Task: estimate the ML-r²SCAN result for Cu(IO$_{3}$)$_{2}$ [P2$_{1}$/m].
Answer: bulk modulus 38 GPa

Task: estimate the ML-HSE06+SOC result for the In$_{0.625}$Al$_{0.375}$As$_{0.9375}$P$_{0.0625}$/GaP$_{0.3125}$As$_{0.6875}$ heterojunction, strained to GaAs (001) (remark: this method failed a lab check).
Answer: electron barrier from the first layer into the second 0.2 eV

Q: What does ML-r²SCAN give for Pb$_{66}$Si$_{34}$ amorphous alloy (remark: a learned potential made the glass; the modulus is about 15% above a fully relaxed glass's)?
A: The Young's modulus is 33 GPa.

Q: What does ML-r2SCAN with HSE06 band edges give for YIr$_{2}$ on O-terminated diamond(001) (remark: this method failed a lab check)?
A: The electron barrier is 4.0 eV.

Task: estimate the ML-PBEsol result for the (111) surface plane of Al$_{2}$Rh$_{3}$ [Pmmn].
Answer: surface energy 2.3 J/m2

Task: estimate the ML-r2SCAN with HSE06 band edges result for VB2 on CdS(000-1) (remark: this method failed a lab check).
Answer: electron barrier 0.2 eV

Task: estimate the ML-HSE06+SOC result for the Al$_{0.8125}$Ga$_{0.1875}$As$_{0.0625}$Sb$_{0.9375}$/In$_{0.3125}$Al$_{0.6875}$As$_{0.25}$Sb$_{0.75}$ heterojunction, strained to InAs (001) (remark: this method failed a lab check).
Answer: electron barrier from the first layer into the second -0.1 eV

Task: estimate the ML-HSE06 result for Y$_{6}$NbZnCdSnS$_{14}$ [P6$_{3}$].
Answer: electronic permittivity 7.0